Estimates, from a fitted model

compound | ML-estimated forbidden gap [eV]
Ag$_{3}$PRb$_{2}$S$_{8}$Yb$_{2}$: 2.03
BaCClNSe: 4.01
Ba$_{3}$Hg$_{6}$Na$_{8}$O$_{18}$P$_{2}$: 2.83
Bi$_{2}$ClGdO$_{8}$Ti$_{2}$: 2.98
Cr$_{2}$O$_{11}$Se$_{2}$Sr: 2.49
CuOS$_{4}$Sn: 1.45
Cu0.95Zn0.05I: 2.94
calcium bismuth ruthenium oxide Ca$_{3}$BiRu$_{2}$O$_{9}$: 0.60
monoclinic N$_{7}$NaSb$_{4}$ (C2/c, no. 15): 2.03
ytterbium tantalum bismuth oxide YbTa$_{2}$BiO$_{8}$: 3.72
Hg$_{7.5}$Sb$_{3.96}$Bi$_{0.04}$Cl$_{6}$: 1.52
CuCd1.95Hg0.05InS4 (I-42m): 1.49
EuLi$_{2}$S$_{4}$Si: 2.68
CoOSY: 1.00
cesium mercury praseodymium sulfide CsHgPrS$_{3}$: 3.00
I$_{4}$Rb$_{6}$Se: 3.51